Estimates, from a fitted model

ML-estimated Debye temperature [kelvin]:
Nb$_{0.5}$Ti$_{0.5}$Si$_2$ is 670
LaFeAsO0.96F0.04 is 320
Sr$_2$Dy(AgO$_2$)$_4$ is 310
Ni$_2$MnIn$_{0.8}$Fe$_{0.2}$ [#139] is 290
Pb$_{0.43}$Ge$_{0.57}$Se$_{0.8}$Te$_{0.2}$ is 170
YSiIn is 320
Ni$_3$BS$_2$ is 370
Ba$_2$Co$_2$CuAs$_2$O$_2$ is 270
MoAs$_2$Ru$_2$ is 340
K1.18Rb1.82Sb2Au3 is 130
Ca2LiTaO6 is 440
Ge$_2$W$_{0.99}$Mo$_{0.01}$ is 470
ScAgP is 350
CsZrAgTe$_3$ [#62] is 140
LaAl$_4$Si$_2$Ni is 460
EuTlCu$_4$ [#216] is 230
Ga2Ni is 340
GdPCu$_4$ is 310
Rb2Pt3Se4 is 120
Ce$_2$Pt is 160
Re0.39Mo0.61 is 370
Mo$_{2.6}$Ru$_{2.4}$Ge$_3$ is 390
GeSnMo is 410
GdOs$_4$Sb$_{12}$ [#204] is 260
Ba$_{0.95}$Ca$_{0.05}$ [#225] is 110
Rb2Ge3Se6 is 150
SbAu$_2$ is 170
GeAl$_2$ is 370
Tb$_{0.01}$La$_{0.99}$PO$_4$ is 480
Au0.33Pt0.67Te2 is 190
LaGe$_2$Rh$_2$ is 310
CuRh$_2$Se$_{1.99}$Te$_{2.01}$ is 180